Machine-learning estimates for materials that may not exist

Calculations on amorphous Hf73Y18Si9 oxide with ML-r2SCAN+rVV10 (remark: a learned potential made the glass) yield a cation coordination number (mean) of 6.23.